Surrogate-model predictions

wurtzite GaN (P63mc), complex of As substituting for N and K at a Ga site by ML-predicted HSE06 => equilibrium binding energy at the conduction band's bottom -0.08 eV